# Output of a DFT surrogate (not calculations)

When Ba2Ta2O7(130) (Cmc21) (from the bulk band edges) is calculated with ML-r2SCAN, the E_vac − E_VBM is 5.6 eV.
We ran ML-BEEF-vdW, on RPBE's structures on Y2Mo2O7(111) (Fd-3m) and found that its S adsorption energy (BEEF-vdW) is -1.3 eV.
When NaTaO3(010) (orthorhombic perovskite structure) covered by Ru(0001) is calculated with ML-r²SCAN+rVV10 with HSE06 band edges, the n-type barrier height is 0.5 eV.
We ran ML-r²SCAN+rVV10 with HSE06 band edges on F-43m AlSb(110) on I-42m Zr3GeO8(101), fit 2 and found that its VBM of AlSb relative to Zr3GeO8 is 3.8 eV.
When Hf2MgO (P63/mmc) is calculated with ML-r2SCAN, the electron-phonon resistivity at 300 K is 38 uOhm cm.
We ran ML-HSE06 + SOC on the interface of InxGa1−xP (x = 0.125) with AlAs1−xPx (x = 0.75), strained to InP (001) (remark: this method failed a lab check) and found that its VBM of In0.125Ga0.875P relative to AlAs0.25P0.75 is 0.4 eV.
We ran ML-r²SCAN+rVV10 on U3Rh4P4(112) (Immm) and found that its electron work function is 3.9 eV.
We ran an ML model of the study of a defect (r²SCAN, against HSE06's band edges) on the point defect Mg_Ga in ZnGaAlO4 (Imma) (remark: further charges may be stable) and found that its defect formation energy at mid-gap under the most favorable growth conditions is 0.3 eV.
When V3Si on top of BP(001) is calculated with ML-r2SCAN, the specific interfacial energy is 1.4 J/m².
We ran ML-r²SCAN+rVV10 on Sc2RaGeP4 (R-3m) and found that its estimated band gap is 0.0 eV.
We ran ML-r²SCAN+rVV10 on Sn2SiS4 (P21/m) (remark: without LO-TO splitting) and found that its top zone-centre optical mode is 538 cm⁻¹.
When Ge diffusing interstitially in germanous chloride (C2) (ion charge: 2, path: the easiest) is calculated with ML-r²SCAN+U+rVV10 on a learned potential's paths, the migration energy ΔEm is 0.5 eV.